Estimates from a network trained on simulations for known or invented materials (not calculations):

crystal  space group  case  functional  result
Y2TaPt9  P4/mmm  -  ML-DFT (r2SCAN)  absorption cross section per unit volume of a small sphere in water from 700 to 1350 nm 2.3 μm²/μm³
Co5Mg6Rh  Cmmm  -  ML-DFT (r2SCAN)  average volume per atom 14 A^3/atom
BaPbCdO2Br2  Cm  -  ML-r2SCAN shifted to the HSE06 gap  RI (long-wavelength limit) 2.1
RhNi4Zn  F-43m  -  ML-DFT (r2SCAN)  interband contribution to ε2 at 1 eV 53
Na6Ca2Cr3F16  P-1  -  ML-DFT (r2SCAN)  average volume per atom 13 A^3/atom
AlGeO3(10-10) slab  P-31m  from the bulk band edges  ML-DFT (r2SCAN)  conduction band minimum below the vacuum level 2.9 eV
CuGaSe2(101) on top of tetragonal GeO2(100)  -  -  ML-r2SCAN+rVV10  d_min (film–substrate) 2.0 Å
HfSi9Te8S4  P21/c  absolute temperature 300 K  ML-r2SCAN+rVV10  anharmonic phonon linewidth as a percentage of phonon frequency (weighted by heat capacity) 1.3
GdAuIn4S2  R-3m  -  ML-DFT (r2SCAN)  solar absorptance at zero transmittance 44 %
ZnFeNi6  C2/m  -  ML-DFT (r2SCAN)  P(EF) -58 %
SrMg4O5  I4/m  -  ML-DFT (r2SCAN)  electron effective mass in the ab plane 0.4 mₑ
C9H4Nb2O4Sn  P21/c  -  ML-r2SCAN+rVV10 shifted to the HSE06 gap  birefringence in the long-wavelength limit 0.26
Mn10Ga3Sn9  I212121  -  ML-DFT (r2SCAN)  vl 4.1 km/s
YSb3C2S2  P3m1  -  ML-r2SCAN shifted to the HSE06 gap  ideal solar cell efficiency η (thickness L = 0.5 μm, direct absorption) 10 %
Ba5Sr6SbPN  Amm2  -  ML-r2SCAN+rVV10  λ × ρ0 97 ×10⁻¹⁶ Ω m²
Sr2MgAg4Hg4Pt5  Amm2  -  ML-DFT (r2SCAN)  smallest eigenvalue of the unscreened plasma frequency tensor 3.7 eV
Ta5Ag  C2/m  -  ML-DFT (r2SCAN)  cohesive energy 7.0 eV atom⁻¹
Ag2Ga2SiSe6  Cc  -  ML-r2SCAN+rVV10  estimated change in band gap per unit volumetric strain -0.8 eV
CeNi12B6  R-3m  -  ML-DFT (r2SCAN)  largest atom-resolved magnetic moment 0.5 μ_B
SrMn2(Bi2O7)2  P-1  -  ML-r2SCAN+U  largest sphere-integrated spin magnetic moment 2.2 μ_B
Nd2NiZrO6  P21/c  -  ML-r2SCAN+U shifted to the HSE06 gap  birefringence in the long-wavelength limit 0.04
Ca3GePt2  P4/mmm  -  ML-DFT (r2SCAN)  N(EF) 0.35 per eV per atom
SrPdS2  P21/c  -  ML-r2SCAN+rVV10  cohesive energy 4.5 eV atom⁻¹
LaSI (lanthanum sulfide iodide)  P21/m  -  ML-r2SCAN and r2SCAN+rVV10  n 2.2
SrNd3Ga7Cu  C2/m  -  ML-DFT (r2SCAN)  elastic constant C13 35 GPa
Sr2As2S6  P21/c  -  ML-r2SCAN+rVV10 shifted to the HSE06 gap  ideal solar cell efficiency η (thickness L = 0.5 μm, direct absorption) 2 %
ZrSi2N4  R-3m  -  ML-HSE06+D3  average volume per atom 11 A^3/atom
In2Te2Se  Cc  -  ML-r2SCAN+rVV10  net magnetization 0.00 μB per atom
K5Nd4Ge4O16F  I-4  -  ML-DFT (r2SCAN)  Young modulus 111 GPa
Ta3B2(100) on top of MgAu(100)  -  -  ML-r2SCAN+rVV10  Φ(Ta3B2) − Φ(MgAu) -0.5 eV
SrSnS2  Cm  -  ML-hybrid DFT (HSE06)  estimated lowest direct energy gap with spin–orbit effects 0.7 eV
SrMg2Ga6  Immm  -  ML-DFT (r2SCAN)  interband contribution to ε2 at 0.75 eV 20